Machine-learning estimates for real and hypothetical materials (not first-principles results).

We ran ML-hybrid DFT (HSE06) on orthorhombic Br2O2Sr (space group Pnma) and found that its electronic permittivity is 3.04. We ran ML-hybrid DFT (HSE06) on triclinic Ca3N2 (space group P-1) and found that its electronic permittivity is 5.34. We ran ML-hybrid DFT (HSE06) on monoclinic KO8Re2Tl (space group P21) and found that its electronic permittivity is 2.88. We ran ML-r2SCAN+U and HSE06 on monoclinic Ag2CaMnO4 (space group P2/m) and found that its electronic permittivity is 5.96. We ran ML-DFT (r2SCAN) on tetragonal BCa2P (space group I-42d) and found that its electronic permittivity is 9.2. When tetragonal CrFN3 (space group P4/nmm) is calculated with ML-hybrid DFT (HSE06), the electronic permittivity is 3.67. When monoclinic Ba3Cs2Na2S10Sb2 (space group C2/m) is calculated with ML-hybrid DFT (HSE06), the electronic permittivity is 4.21. We ran ML-DFT (r2SCAN) on triclinic Ag2BaGeS3Se (space group P1) and found that its electronic permittivity by r2SCAN is 6.20. We ran ML-hybrid DFT (HSE06) on hexagonal AcF4Na (space group P-6m2) and found that its electronic permittivity is 2.21. We ran ML-DFT (r2SCAN) on orthorhombic O6Rh2ScTl (space group Ibca) and found that its electronic permittivity is 8.7. We ran ML-DFT (r2SCAN) on triclinic Ac3N11Si6 (space group P-1) and found that its electronic permittivity by r2SCAN is 4.95. When monoclinic BeMgO12Pd2Se2 (space group Cc) is calculated with ML-hybrid DFT (HSE06), the electronic permittivity is 4.91. We ran ML-hybrid DFT (HSE06) on LiAsSeS (space group Pm) and found that its electronic permittivity is 12.2. We ran ML-r2SCAN+U and PBEsol+U on tetragonal Al5Ge3MgMn4O21 (space group P-42c) and found that its electronic permittivity is 4.75. We ran ML-DFT (r2SCAN) on tetragonal Be5CaP4 (space group I-4) and found that its electronic permittivity by r2SCAN is 9.3. We ran ML-hybrid DFT (HSE06) on InV3O9 (space group P21/m) and found that its electronic permittivity is 4.18.